Approximate values from a learned model for materials that may not exist (not first-principles results)

## CaCN2(01-12) [R-3m]/KrF2(101) [I4/mmm] stack
ML-r2SCAN+rVV10 results
remark: this method failed a lab check
work of separation: 0.85 J/m²